Crystal  Functional  Remark  VBM of Ge0.90625Sn0.09375 relative to In0.3125Al0.6875P [eV]
interface of Sn0.09375Ge0.90625 with Al0.6875In0.3125P, strained to Ge (110)  ML-HSE06 with spin–orbit coupling  this method failed a lab check  1.6